A fitted model's guesses for possibly hypothetical materials (not calculations).

ML-DFT-HSE06 gives substitutional chlorine on the oxygen site in monoclinic CaO2 (#15) (remark: further charges may be stable) a transition level above valence band (+1/0) of 1.5 eV.